Neither calculated nor measured, every value below is a machine-learned model's estimate of what the named method would find. Some random noise has been added.

We report the surrogate HSE interstitial trapping energy for the complex formed when one Ni atom in an interstitial position joins a single Ga4V defect in diamond-cubic Ge (Fd-3m) (remark: all defects neutral) as 2.5 eV.
The work of separation for the Mo(110)/tetragonal zirconia-type HfO₂(101) stack with Al at 5.9 atoms per nm² between the layers (remark: this method failed a lab check: a work of adhesion's change between two substrates), according to surrogate r²SCAN+rVV10, is about 1.4 J/m^2.
Within the surrogate HSE approximation, the binding energy (positive if they attract) (between neutral defects) for interstitial Mn next to interstitial Na in HfO2 (Pca21) takes the value 1.4 eV.
Entry for S on Sb's site next to interstitial Pd in zinc-blende GaSb (F-43m): surrogate HSE E_bind for neutral defects (positive = bound) = 0.5 eV.
If you need the dopant segregation energy (best interface site relative to the semiconductor interior, negative if the interface is preferred) for substitutional As at the interface of EuSi₂ (ThSi2 type) on SiGe(001) (remark: an idealized interface), surrogate r²SCAN gives -1.08 eV.
Based on surrogate HSE, the pairing energy (neutral defects, energy cost of separating the pair) for a complex of a substitutional nitrogen impurity at the oxygen site and a substitutional niobium impurity at the aluminum site (N_O–Nb_Al) in corundum (Al2O3) is estimated at 6.03 eV.
The interface segregation energy (referenced to the dopant inside the semiconductor, negative if the best interface site attracts it) for the O interstitial at the plane of contact between Na and Ge(110) (remark: an idealized interface), according to surrogate r²SCAN, is -2.1 eV.
